formula  space group  functional  result
RhCoAlB2  Amm2  ML-r²SCAN  reflectivity at 450 nm 41.5 %
Au6ZnLi2  C2/m  ML-r²SCAN  interband imaginary permittivity ε″ at 0.5 eV 88